At the ML-r2SCAN+rVV10 level, a film of hexagonal BN(0001) on Ba₃P₁₄(010), coincidence cell 3 (remark: this method failed a lab check) shows a work of separation of 0.21 J/m².

According to ML-r2SCAN+U+rVV10, the (001) facet of SrCrF₃ (space group P-1, no. 2) (from the bulk band edges) has an ionization energy of 3.64 eV.

According to ML-r²SCAN, Fr₄Na₄NpGa₂F₂₀ (space group R-3m, no. 166) has a predicted band gap of 1.38 eV.

According to ML-RPBE, the (01-11) facet of chromium ditelluride (space group P-3m1, no. 164) has an adsorption energy of O by RPBE of 1.09 eV.

At the ML-HSE06 level, CaTa₂O₅(OH)₂ (space group Amm2, no. 38) shows an electronic permittivity of 3.75.

At the ML-r2SCAN with HSE06 band edges level, C on O's site in LaScO3 (space group Pnma) (remark: further charges may be stable) shows a transition level above valence band (0/-1) of 3.13 eV.

At the ML-r2SCAN+rVV10 level, FeGe₃S₈F₄₈ (space group C2/m, no. 12) (remark: without LO-TO splitting) shows a highest zone-center phonon frequency of 948 cm-1.

At the ML-r2SCAN+rVV10 with HSE06 band edges level, Zr on Bi's site in CaMg2Bi2 (space group P-3m1) (remark: further charges may be stable) shows a transition level above valence band (+1/0) of 0.08 eV.

At the ML-r²SCAN level, the (112) surface of CoIn2Ge (space group P4/nmm) shows a work function of 4.23 eV.

According to ML-r2SCAN+rVV10 with HSE06 band edges, the TiB₂(0001)/CdO(100) interface (remark: this method failed a lab check) has an electron barrier of -1.07 eV.

According to ML-r²SCAN, a neutral oxygen vacancy (VO) in LaAlTeO₆ (space group P312, no. 149) (O-rich regime) has a formation energy of 3.38 eV.

According to ML-r²SCAN, the (120) facet of BN₂P (space group Pna2₁, no. 33) has an ionization energy of 5.57 eV.

According to ML-r2SCAN+rVV10, MgRu₂OsSi₄ (space group P2₁, no. 4) has a shear modulus of 110 GPa.

At the ML-r2SCAN+rVV10 level, bilayer NiS (remark: this method failed a lab check) shows a work of separation of 0.454 J/m².

According to ML-r2SCAN+rVV10, amorphous Ge55As30Sn15 (remark: a learned potential made the glass) has a formation energy of 0.10 eV/atom.

At the ML-r²SCAN level, the (010) facet of Tc₁₆Pd₉W₄Au₃ (space group I222, no. 23) shows a work function of 4.76 eV.